Machine-learning estimates, not calculations

- Pnma NiGe(101) on a P6/mmm YCu₅(112̄1) substrate: estimated r2SCAN+rVV10 work of separation W_sep 2.9 J/m²
- interface between Re(0001) and NaTaO₃(010): estimated r2SCAN+rVV10 (remark: this method failed a lab check: a work of adhesion's change between two substrates) work of separation W_sep 0.7 J/m²